# ML estimates for materials that may not exist

YScPa2O8 (space group P-42m, no. 111) was studied in ML-r2SCAN, quasi-harmonic to first order, where its r2SCAN-calculated average linear thermal expansivity at T = 300 K equals 9.6 ×10⁻⁶ K⁻¹.
Li4Ge8Pt7Au2 (space group P1) was studied in ML-r2SCAN, quasi-harmonic to first order, where its r2SCAN-calculated average linear thermal expansivity at T = 300 K equals 13.3 ×10⁻⁶ K⁻¹.
Within ML-r2SCAN, quasi-harmonic to first order, ScIr6Fe4 (space group P21) is found to have a r2SCAN-calculated average linear thermal expansivity at T = 300 K of 7.9 ×10⁻⁶ K⁻¹.
Within ML-r2SCAN, quasi-harmonic to first order, Sc4NbC4 (space group C2/m, no. 12) is found to have a r2SCAN-calculated average linear thermal expansivity at T = 300 K of 6.9 ×10⁻⁶ K⁻¹.
Within ML-r2SCAN+rVV10, GeO (space group Pnma) is found to have an orientation-averaged linear expansion coefficient α(300 K) of 13.5 ×10⁻⁶ K⁻¹.
Within ML-DFT (r2SCAN), ZnGe2 (space group Pnma, no. 62) is found to have an orientation-averaged linear expansion coefficient α(300 K) of 13.1 ×10⁻⁶ K⁻¹.
LaSc7Cu10AgAu7 (space group P1, no. 1) was studied in ML-r2SCAN, quasi-harmonic to first order, where its r2SCAN-calculated average linear thermal expansivity at T = 300 K equals 14.2 ×10⁻⁶ K⁻¹.
Within ML-DFT (r2SCAN), Mo5Si4 (space group Pnma, no. 62) is found to have an orientation-averaged linear expansion coefficient α(300 K) of 7.1 ×10⁻⁶ K⁻¹.
Within ML-DFT (r2SCAN), NbNi9Cu2 (space group P4/mmm) is found to have an orientation-averaged linear expansion coefficient α(300 K) of 11.1 ×10⁻⁶ K⁻¹.
Within ML-r2SCAN, quasi-harmonic to first order, Y2B8Pd9Pt3 (space group P42/nmc, no. 137) is found to have a r2SCAN-calculated average linear thermal expansivity at T = 300 K of 9.8 ×10⁻⁶ K⁻¹.
Y2Ir3Ge (space group R-3m) was studied in ML-r2SCAN, quasi-harmonic to first order, where its r2SCAN-calculated average linear thermal expansivity at T = 300 K equals 9.4 ×10⁻⁶ K⁻¹.
Sr6Ca2Si3GeO16 (space group P21/c, no. 14) was studied in ML-r2SCAN, quasi-harmonic to first order, where its r2SCAN-calculated average linear thermal expansivity at T = 300 K equals 10.9 ×10⁻⁶ K⁻¹.